## Sn in Ag at 650 K
ML-DFT-r2SCAN results
free energy of grain boundary segregation: -0.14 eV

## Bi dissolved in Ni at 800 K
ML-DFT-r2SCAN results
free energy of grain boundary segregation: -1.14 eV

## Bi dissolved in Ti at 500 K
ML-DFT-r2SCAN results
free energy of grain boundary segregation: -0.39 eV

## W dissolved in Al at 450 K
ML-DFT-r2SCAN results
free energy of grain boundary segregation: -0.36 eV

## Cd in Ta at 550 K
ML-DFT-r2SCAN results
free energy of grain boundary segregation: -0.42 eV

## S dissolved in Ir at 450 K
ML-DFT-r2SCAN results
free energy of grain boundary segregation: -1.92 eV

## Au in Al at 600 K
ML-DFT-r2SCAN results
free energy of grain boundary segregation: -0.44 eV

## Te dissolved in Cu at 500 K
ML-DFT-r2SCAN results
free energy of grain boundary segregation: -0.96 eV

## Be dissolved in Al at 600 K
ML-DFT-r2SCAN results
free energy of grain boundary segregation: -0.38 eV

## I dissolved in Au at 650 K
ML-DFT-r2SCAN results
free energy of grain boundary segregation: -0.68 eV

## Os dissolved in Au at 550 K
ML-DFT-r2SCAN results
free energy of grain boundary segregation: -0.10 eV

## Bi dissolved in Ni at 500 K
ML-DFT-r2SCAN results
free energy of grain boundary segregation: -1.16 eV

## V dissolved in Al at 450 K
ML-DFT-r2SCAN results
free energy of grain boundary segregation: -0.23 eV

## Te dissolved in Cu at 800 K
ML-DFT-r2SCAN results
free energy of grain boundary segregation: -0.92 eV

## Nb dissolved in Pd at 800 K
ML-DFT-r2SCAN results
free energy of grain boundary segregation: -0.07 eV

## O dissolved in Cu at 750 K
ML-DFT-r2SCAN results
free energy of grain boundary segregation: -0.81 eV

## In dissolved in Ir at 800 K
ML-DFT-r2SCAN results
free energy of grain boundary segregation: -0.78 eV

## La dissolved in Ag at 600 K
ML-DFT-r2SCAN results
free energy of grain boundary segregation: -0.93 eV

## La dissolved in Pd at 400 K
ML-DFT-r2SCAN results
free energy of grain boundary segregation: -1.01 eV

## Na dissolved in Pd at 600 K
ML-DFT-r2SCAN results
free energy of grain boundary segregation: -0.24 eV

## Sn dissolved in Co at 900 K
ML-DFT-r2SCAN results
free energy of grain boundary segregation: -0.63 eV

## Mn dissolved in Al at 500 K
ML-DFT-r2SCAN results
free energy of grain boundary segregation: -0.10 eV

## Re dissolved in Al at 400 K
ML-DFT-r2SCAN results
free energy of grain boundary segregation: -0.31 eV

## Ga in W at 700 K
ML-DFT-r2SCAN results
free energy of grain boundary segregation: -0.99 eV